amorphous Si69Ta31 oxynitride with 38% N
functional: an ML model of a learned potential
mass density ρ_m: 4.4 g cm⁻³